Estimated by a model fitted to DFT

trigonal PtTe2(0001) on a monoclinic TiS3(001) substrate; ML-predicted r2SCAN+rVV10 (remark: this method failed a lab check: work of separation); W_sep: 0.4 J/m^2
cubic Ti2C(111) on a cubic Ag(111) substrate; ML-predicted r2SCAN+rVV10; W_sep: 3.3 J/m^2
W(110) on BN(0001) (layered boron nitride structure); ML-predicted r2SCAN+rVV10 (remark: this method failed its lab check); W_sep: 0.9 J/m^2
cubic Ag(110) on a hexagonal CdSe(0001)A substrate; ML-predicted r2SCAN+rVV10 (remark: this method failed a lab check: work of separation); W_sep: 1 J/m^2
hexagonal Ho(10-10) on a trigonal La2O3(01-11) substrate; ML-predicted r2SCAN+rVV10 (remark: this method failed a lab check: work of separation); W_sep: 1.5 J/m^2
orthorhombic SrSn(010) on a cubic Nb3Sn(110) substrate; ML-predicted r2SCAN+rVV10; W_sep: 1.6 J/m^2
hexagonal Os(10-11) on an orthorhombic PtGe(001) substrate; ML-predicted r2SCAN+rVV10; W_sep: 3.9 J/m^2
Fm-3m Pt(100) on Pnma Ir2Si(001); ML-predicted r2SCAN+rVV10; W_sep: 4.1 J/m^2